According to ML-DFT (r2SCAN), K2(NO2)(NO3) (space group Cm) has an electronic permittivity of 2.17.